Estimates for ideal, clean interfaces

P63/mmc Ta2GaC(0001) on R-3m RbLuSe2(0001) | ML-r2SCAN+rVV10 (remark: this method failed a lab check: work of separation) | work of separation 0.5 J/m²
B2 TiTc (111) on top of hexagonal FeSn (10-10) | ML-r2SCAN+rVV10 | work of separation 3.4 J/m²
tetragonal TiAl (101) on top of tetragonal Ca<sub>3</sub>BN<sub>3</sub> (110) | ML-r2SCAN+rVV10 (remark: this method failed a lab check: work of separation) | work of separation 1.8 J/m²
cubic Ni<sub>3</sub>Ge (100) on top of tetragonal BaS<sub>3</sub> (001) | ML-r2SCAN+rVV10 (remark: this method failed a lab check: work of separation) | work of separation 3 J/m²
I41/amd WB(112) on Fd-3m Pd13Te3(100) | ML-r2SCAN+rVV10 | work of separation 3.7 J/m²
tetragonal TaMoN (001) on top of cubic RuAl (100) | ML-r2SCAN+rVV10 | work of separation 4.9 J/m²
Fm-3m Pt(111) on P63/mmc Pt2B(0001) | ML-r2SCAN+rVV10 | work of separation 3.9 J/m²
R-3m MoB2(10-11) on R-3m KBiS2(11-20) | ML-r2SCAN+rVV10 (remark: this method failed a lab check: work of separation) | work of separation 1.7 J/m²
AuCu3-type TmIn<sub>3</sub> (110) on top of hcp Er (10-11) | ML-r2SCAN+rVV10 | work of separation 2.5 J/m²
cubic PbTiO<sub>3</sub> (100) on top of monoclinic ZrSe<sub>3</sub> (001) | ML-r2SCAN+rVV10 | work of separation 0.5 J/m²
tetragonal TaO<sub>2</sub> (100) on top of monoclinic TaAs<sub>2</sub> (10-1) | ML-r2SCAN+rVV10 | work of separation 0.8 J/m²
tetragonal Ta<sub>2</sub>Ni (110) on top of cubic NbO (110) | ML-r2SCAN+rVV10 | work of separation 4.2 J/m²